Estimates for ideal, clean interfaces

{"compound": "V3Sb(110)/LaSn3(110)", "method": "ML-r2SCAN+rVV10", "work of separation (WoS) [J/m²]": 3.72}
{"compound": "PtSb(10-11)/Ni3C(01-12)", "method": "ML-r2SCAN+rVV10", "work of separation (WoS) [J/m²]": 3.07}
{"compound": "Ni2B(110)/PbSb2O6(10-11)", "method": "ML-r2SCAN+rVV10", "remark": "this method failed a lab check: work of separation", "work of separation (WoS) [J/m²]": 2}
{"compound": "Cu(100)/KI(100)", "method": "ML-r2SCAN+rVV10", "remark": "this method failed a lab check: work of separation", "work of separation (WoS) [J/m²]": 0.46}
{"compound": "P63/mmc Ta4AlC3(0001) on P4/mbm V3B2(110)", "method": "ML-r2SCAN+rVV10", "work of separation (WoS) [J/m²]": 5.81}
{"compound": "R-3m MoB2(10-14) on P21/c Ba2Bi2O5(100)", "method": "ML-r2SCAN+rVV10", "remark": "this method failed a lab check: work of separation", "work of separation (WoS) [J/m²]": 1.51}
{"compound": "YOF(0001)/CdTe(100)", "method": "ML-r2SCAN+rVV10", "work of separation (WoS) [J/m²]": 0.27}
{"compound": "MgF2(101)/BP(110)", "method": "ML-r2SCAN+rVV10", "work of separation (WoS) [J/m²]": 0.73}
{"compound": "TiRu(110)/Cu3Sn(001)", "method": "ML-r2SCAN+rVV10", "work of separation (WoS) [J/m²]": 3.16}
{"compound": "Cu(110)/TbMg(111)", "method": "ML-r2SCAN+rVV10", "work of separation (WoS) [J/m²]": 2.74}
{"compound": "ZnSb2O6(101)/NaTlO2(10-14)", "method": "ML-r2SCAN+rVV10", "work of separation (WoS) [J/m²]": 0.74}
{"compound": "P6222 NbSi2(10-10) on Fm-3m Rb2Se(110)", "method": "ML-r2SCAN+rVV10", "remark": "this method failed a lab check: work of separation", "work of separation (WoS) [J/m²]": 0.97}